Estimates, from a fitted model

Columns: ML-estimated elastic constant C44 [GPa]; ML-estimated Debye temperature [K]; ML-estimated volume per atom [Å³]; ML-estimated formation enthalpy [eV/atom]; ML-estimated thermal conductivity [W/(cm K)]
Sr2CO4 is 20.4 359 14.51 -2.79 0.0220
Hf0.7Er0.3 is 42.8 218 24.7 -0.09 0.144
Cu0.98Au0.02 is 75 336 11.88 -0.01 3.35
Ti0.88Ce0.12O2 is 74 601 11.06 -3.33 0.0375
Sr3MgZrI3F9 is 16.7 230 20.5 -3.46 0.0112
Mn2.97Zn1.03 is 81 394 13.57 -0.09 0.132
Cs0.15Rb0.85NiCl3 is 6.5 194 25.4 -1.56 0.0095
Ba4PdO6 is 37.9 298 17.26 -2.38 0.0149